Machine-learning estimates, not calculations

m-hafnium oxide, iron replacing hafnium neighboring silicon replacing hafnium | estimated HSE | binding energy (positive if they attract) (Fe_Hf(-2) + Si_Hf(-1) → Fe_Hf–Si_Hf(-3)) 0.02 eV
alpha-quartz silica (space group P3_221), lithium replacing silicon neighboring sulfur replacing oxygen | estimated HSE | binding energy (positive if they attract) (Li_Si(+1) + S_O(+1) → Li_Si–S_O(+2)) 7.17 eV
aluminum nitride, magnesium replacing aluminum neighboring manganese replacing aluminum | ML-predicted HSE | binding energy (positive if they attract) (between neutral defects) 1.33 eV
4H-silicon carbide, palladium replacing silicon neighboring a vacant carbon site | estimated HSE | binding energy (positive if they attract) (Fermi level at mid-gap) 3.12 eV
gallium nitride, fluorine interstitial neighboring a nitrogen interstitial | ML-estimated HSE | binding energy (positive if they attract) (Fermi level at the conduction band's bottom) 0.16 eV
rutile germanium dioxide, nitrogen replacing oxygen neighboring titanium replacing germanium | ML-HSE | binding energy (positive if they attract) (N_O(+5) + Ti_Ge(0) → N_O–Ti_Ge(+5)) 0.2 eV
monoclinic gallium oxide, calcium replacing gallium neighboring antimony replacing gallium | ML-predicted HSE | binding energy (positive if they attract) (between neutral defects) 3 eV
zinc-blende SiGe (space group F-43m), Ga on Ge's site next to Sn on Ge's site, an ordered alloy | ML-HSE | binding energy (positive if they attract) (Fermi level at the valence band's top) 0 eV
wurtzite ZnO (space group P63mc), As on Zn's site next to La on Zn's site | ML-HSE | binding energy (positive if they attract) (As_Zn(+1) + La_Zn(+1) + e⁻ → As_Zn–La_Zn(+1)) -0.04 eV
β-Si3N4 (space group P63/m), O on N's site next to Sb on Si's site | ML-predicted HSE | binding energy (positive if they attract) (O_N(-3) + Sb_Si(-1) → O_N–Sb_Si(-4)) 0.84 eV
c-boron nitride, chlorine replacing nitrogen neighboring a vacant nitrogen site | ML-HSE | binding energy (positive if they attract) (between neutral defects) 3.29 eV
silicon, gold on a lattice site neighboring a cobalt interstitial | ML-HSE | binding energy (positive if they attract) (Au_Si(-1) + Co_i(+1) → Au_Si–Co_i(0)) 1.04 eV
rutile titanium dioxide (space group P4_2/mnm), chlorine replacing oxygen neighboring gallium replacing titanium | surrogate HSE | binding energy (positive if they attract) (Cl_O(+3) + Ga_Ti(+1) → Cl_O–Ga_Ti(+4)) 0.87 eV
ordered Hf0.5Zr0.5O2 (space group Pc), antisite hafnium on the zirconium sublattice neighboring tellurium replacing oxygen, chemically ordered alloy | ML-predicted HSE | binding energy (positive if they attract) (Hf_Zr(0) + Te_O(-2) → Hf_Zr–Te_O(-2)) 0.73 eV
monoclinic zirconia, hafnium replacing zirconium neighboring a nickel interstitial | estimated HSE | binding energy (positive if they attract) (Hf_Zr(0) + Ni_i(+2) → Hf_Zr–Ni_i(+2)) 0.01 eV
IGZO (space group P2/m), manganese replacing zinc neighboring silicon replacing gallium, chemically ordered alloy | ML-predicted HSE | binding energy (positive if they attract) (Mn_Zn(0) + Si_Ga(+1) → Mn_Zn–Si_Ga(+1)) 0.05 eV